Machine-learning estimates, not calculations

Q: What does ML-estimated HSE06 give for a Cl_F substitution next to substitutional scandium on the calcium sublattice in fluorite CaF2?
A: The binding energy (positive if they attract) (Cl_F(0) + Sc_Ca(-1) → Cl_F–Sc_Ca(-1)) is 0.74 eV.

Q: What does ML-predicted HSE06 give for the Li_Zr-Li_i pair in m-ZrO2?
A: The binding energy, neutral complex from neutral partners is 5.12 eV.

Task: estimate the ML-estimated HSE06 result for lithium in place of one hafnium atom next to titanium substituting for hafnium in monoclinic HfO2.
Answer: Fermi-level-dependent binding energy at the conduction band's bottom -0.84 eV

Q: What does estimated HSE06 give for the Ag-on-Ge substitution and the V_O defect on neighbouring sites in quartz-type GeO2?
A: The charge-conserving binding energy for Ag_Ge(-1) + v_O(+2) → Ag_Ge–v_O(+1) is 3.3 eV.